Estimates, from a fitted model

For each compound: ML-estimated band gap [eV]; ML-estimated volume per atom [Å³/atom]
NiAg2GeS4 = 1.49, 20
TlCrTe2 = 0.08, 28
CsCuZrS2.85Se0.15 = 1.35, 24
tristrontium diphosphide (Sr3P2) (#206) = 1.29, 31
PbTbS2I = 1.97, 29
Cs3Bi0.51Sb1.49Br9 = 2.42, 38
Na2Zn0.6Ba2.4Se4O12 = 4.76, 16.4
K3Y0.98Ce0.02P2O8 = 7.61, 14.7
BaCo2O4 = 1.22, 13.6
KCaSb = 1.42, 37
As4BaSb2Zn8 = 0.18, 22
TlAg3Se2 = 0.72, 23
Fm-3m Ni0.25Cd0.75O = 2.16, 12.0
NdSm2Ti3IO10 = 2.71, 14.1
SrCd2N2 (#164) = 1.03, 16.2
Ir0.5Ni0.5Si3As3 = 1.01, 18.3
La3BeAlSe7 = 2.45, 25
K0.3Rb0.7In3Se5 = 2.03, 31
RbCoI3 = 2.15, 37
Sr0.2Ba0.8CO3 = 6.25, 14.6
PbSe0.22S0.78 = 0.35, 27
Rb6Sc4S25 = 2.26, 25
CsHg2Se4Y = 2.07, 30
C2/c FeAgF4 = 2.99, 13.3